Compound; Space group; System; Method; Result
Rh2Si3Se3; R-3, rhombohedral; -; ML-r2SCAN+rVV10; formation energy from the elements -0.62 eV per atom
Cu2AuTaTe4; Pma2; (100) surface; ML-r2SCAN+rVV10; E_surf 0.41 J m-2